Properties predicted by machine learning for real and hypothetical materials (not first-principles results).

Ag2SnTe3 (space group Imm2, #44) by ML-DFT-r2SCAN -> bulk modulus 41.1 GPa